Output of a DFT surrogate for materials that may not exist.

VSe₂/GeSe monolayer was studied in ML-r2SCAN+rVV10, where its unrelaxed separation energy per unit area equals 0.37 J/m².
A (110)-oriented surface of ThHg₂Sn [I4/mmm] was studied in ML-r²SCAN, where its E_ads(F) from r2SCAN equals -2.06 eV.
Within an ML model of a dielectric-dependent hybrid + SOC, a LaAlO₃/LaSc₀.₇₅Y₀.₂₅O₃ heterostructure (substrate: SrTiO₃(001)) (remark: this method failed a lab check) is found to have a valence band lineup (LaAlO₃ measured from LaSc₀.₇₅Y₀.₂₅O₃) of -0.03 eV.
Within ML-r2SCAN+rVV10 with HSE06 band edges, the Al₃Sc (111)/rhombohedral perovskite-type LaAlO₃ (10−14) interface is found to have an n-SBH of 1.11 eV.